1. monoclinic LuWN4 (P2/c), 300 K: ML-r2SCAN+U four-phonon percentage of the total scattering rate of heat-carrying phonons 5.05
2. monoclinic Mg4Au2AsP (P2/m), 300 K: ML-r2SCAN+rVV10 four-phonon percentage of the total scattering rate of heat-carrying phonons 13.8
3. orthorhombic Zr2FeAs4S9 (Cmc2_1), 300 K: ML-r2SCAN four-phonon percentage of the total scattering rate of heat-carrying phonons 10.9
4. orthorhombic Li3BO3 (Pnma), 300 K: ML-r2SCAN four-phonon percentage of the total scattering rate of heat-carrying phonons 8.6
5. monoclinic NdAl3(LaO3)4 (C2/c), 300 K: ML-r2SCAN four-phonon percentage of the total scattering rate of heat-carrying phonons 10.1
6. monoclinic Sc4N2S3 (C2/m), 300 K: ML-r2SCAN four-phonon percentage of the total scattering rate of heat-carrying phonons 6.6
7. monoclinic Ca3CuSiO6 (C2/c), 300 K: ML-r2SCAN four-phonon percentage of the total scattering rate of heat-carrying phonons 12.9
8. Mn2SiO4 (P-1), at 300 K: ML-r2SCAN+U four-phonon percentage of the total scattering rate of heat-carrying phonons 9.8
9. rhombohedral Li6ZrCd3Sn2S12 (R3m), 300 K: ML-r2SCAN+rVV10 four-phonon percentage of the total scattering rate of heat-carrying phonons 12.4
10. SrYCuSe2S (Cmcm), at 300 K: ML-r2SCAN four-phonon percentage of the total scattering rate of heat-carrying phonons 11.4
11. orthorhombic RbBiClF3 (Pbca), 300 K: ML-r2SCAN four-phonon percentage of the total scattering rate of heat-carrying phonons 13.8
12. triclinic CsCaH3 (P-1), 300 K: ML-r2SCAN four-phonon percentage of the total scattering rate of heat-carrying phonons 13.8